Approximate values from a learned model for possibly hypothetical materials (not first-principles results)

Formula; Space group; Method; Electron effective mass [m_e]
TcHAtCl6; P1, no. 1; ML-r2SCAN+rVV10; 14.8
K2Sn4Te3I6Cl4; P-3m1; ML-r2SCAN+rVV10; 0.41